Rough figures, taken from calculations and perturbed at random

approximate HSE gives migration of the platinum interstitial in zircon-type hafnium silicate (2+ charge state) a migration barrier (along [0 0 1]) of 0.81 eV.